# Machine-learning estimates (not calculations)

We ran ML-r2SCAN+rVV10 on hexagonal La(0001) on top of cubic TiN(100), lattice match 2 (remark: this method failed a lab check) and found that its work of separation is 1.85 J/m².
When monolayer α-In2Se3 (tetrahedral In down) on ZrC(100) is calculated with ML-r2SCAN+rVV10, the unrelaxed work of separation is 0.42 J/m².